Formula; Symmetry; Case; Functional; Remark; Result
MgPt3O6; Cmmm; temperature: 300 K; ML-r²SCAN; -; κL along c 39 W/(m·K)
Ti2RhIn; P4/mmm; -; ML-r²SCAN; -; elastic stiffness C33 196 GPa
KIrO2; Ima2; -; ML-r²SCAN; -; ρ 7.1 g/cm^3
BaAg2AuIn; Imm2; -; ML-r²SCAN; -; imaginary dielectric function ε2 (interband only) at 5 eV 4.6
MgZnMn2O6; R3; -; ML-r2SCAN+U shifted to the HSE06 gap; -; static refractive index n(0) 2.3
Co2Cu5Se10; P21/c; -; ML-r²SCAN; -; Young's modulus E 76 GPa
Ba3GaN3; P6_3/m; -; ML-r²SCAN; -; widest phononic band gap 90 cm-1
NdBeCo4H4; Pmn21; -; ML-r²SCAN; probably metallic, and in good metals electrons carry most of the heat; minimum lattice contribution to the thermal conductivity 1.4 W/(m·K)
CsKPdTe2; Imm2; -; ML-r2SCAN+rVV10; -; valence-band separation Ev1 − Ev2 0.22 eV
SnIr3Al2; P4/mmm; -; ML-r²SCAN; -; width of the energy range where the principal components of Re ε differ in sign 0.00 eV
Mo7Co6; R-3m; -; ML-r²SCAN; -; AU 0.22
Li3B4C4; P2/m; -; ML-r²SCAN; -; mean atomic volume 8.5 Å3/atom
Pt2AuAg4; C2/m; -; ML-r²SCAN; -; worst-axis ρ0λ 16 ×10⁻¹⁶ Ω m²
Mg2AlSbBr2O11; P21; -; ML-r²SCAN; -; minimum lattice contribution to the thermal conductivity 1.3 W/(m·K)
tetragonal Cu2ZnGeS4(001) on top of scheelite-type CaZnF4(001); -; -; ML-r2SCAN+rVV10; -; dipole-induced potential shift at the interface 0.4 eV
Ca2CdSrBi4; I-4m2; -; ML-r2SCAN+rVV10; -; RMS Fermi velocity 10 ×10⁵ m/s
GaAlF6; R-3; -; ML-r2SCAN shifted to the HSE06 gap; -; direct optical absorption coefficient α at λ = 589 nm 0 per μm
CrPSeS3; C2/m; -; ML-r²SCAN; -; electron–LO-phonon coupling constant αe 0.5
rhombohedral SrNiF6(11-20) contacted by orthorhombic Nb5B6(010); -; -; ML-r2SCAN+rVV10 with HSE06 band edges; this method failed a lab check; hole barrier height 3.5 eV
Ca8Ni3Sn20Rh9; Amm2; -; ML-r²SCAN; -; longitudinal wave speed cL 4.3 km/s
Si2SbO6; P4_2/mnm; -; ML-r²SCAN; -; σ_abs/V for a small spherical nanoparticle in water at λ = 700–1350 nm 11 μm²/μm³
Rb3Na2Hg9; P6_3/mmc; -; ML-r²SCAN; -; R(633 nm) 41 %
Ba2Cu4AsP3; P-4m2; -; ML-r²SCAN; -; lowest plasmon frequency 13 eV
SrIrSi3; I4mm; -; ML-r²SCAN; -; E_coh (SOC) 5.1 eV/atom